Task: estimate the ML-HSE result for N on O's site in LaY7O12 in C2/c (remark: further charges may be stable).
Answer: transition level ε(0/-) measured from the VBM 2.3 eV

Q: What does ML-HSE give for a zirconium-for-bismuth substitution in tetragonal BiAlNi2Ti2 in I-42d (remark: further charges may be stable)?
A: The transition level ε(0/-) measured from the VBM is 0.1 eV.

Q: What does ML-r²SCAN with HSE06 band edges give for a selenium-for-phosphorus substitution in orthorhombic BeSiAsP in I2_12_12_1 (remark: further charges may be stable)?
A: The transition level ε(0/-) measured from the VBM is 1.8 eV.

Q: What does ML-r²SCAN+rVV10 with HSE06 band edges give for a silicon-for-antimony substitution in hexagonal GaSb in P6_3mc (remark: further charges may be stable)?
A: The transition level ε(0/-) measured from the VBM is 0.0 eV.

Task: estimate the ML-HSE result for a vacancy on the silver sublattice in monoclinic Ag2B2TeS3 in C2 (remark: further charges may be stable).
Answer: transition level ε(0/-) measured from the VBM 0.1 eV

Task: estimate the ML-DD-RSH-CAM result for a magnesium-for-aluminum substitution in chalcopyrite AlLiTe2 (remark: further charges may be stable).
Answer: transition level ε(0/-) measured from the VBM 0.5 eV

Q: What does ML-DD-RSH-CAM give for silver on the antimony site in rhombohedral AgSbS3 in R-3 (remark: further charges may be stable)?
A: The transition level ε(0/-) measured from the VBM is 0.5 eV.

Task: estimate the ML-r²SCAN with HSE06 band edges result for a phosphorus interstitial in cubic AlGa3P4 in P-43m (remark: further charges may be stable).
Answer: transition level ε(0/-) measured from the VBM 1.4 eV

Q: What does ML-DD-RSH-CAM give for an interstitial hydrogen atom in cubic PdScSb in F-43m (remark: further charges may be stable)?
A: The transition level ε(0/-) measured from the VBM is 0.1 eV.

Q: What does ML-HSE give for Sn on Ta's site in Ag3TaS4 in P-43m (remark: further charges may be stable)?
A: The transition level ε(0/-) measured from the VBM is 0.4 eV.

Task: estimate the ML-HSE result for tellurium on the indium site in monoclinic In2Te3 in Cc (remark: further charges may be stable).
Answer: transition level ε(0/-) measured from the VBM 0.5 eV

Q: What does ML-r²SCAN with HSE06 band edges give for Zr on Lu's site in Lu2O3 in Ia-3 (remark: further charges may be stable)?
A: The transition level ε(0/-) measured from the VBM is 5.2 eV.

Q: What does ML-HSE give for Ti on Al's site in AlN in Fm-3m (remark: further charges may be stable)?
A: The transition level ε(0/-) measured from the VBM is 4.0 eV.

Task: estimate the ML-r²SCAN with HSE06 band edges result for Zn on Cd's site in CdGaPS in R3m (remark: further charges may be stable).
Answer: transition level ε(0/-) measured from the VBM 2.4 eV

Q: What does ML-HSE give for a nitrogen-for-oxygen substitution in orthorhombic ScYO3 in Ibca (remark: further charges may be stable)?
A: The transition level ε(0/-) measured from the VBM is 2.3 eV.

Q: What does ML-HSE give for a selenium-for-iodine substitution in monoclinic I2O5 in Cm (remark: further charges may be stable)?
A: The transition level ε(0/-) measured from the VBM is 2.7 eV.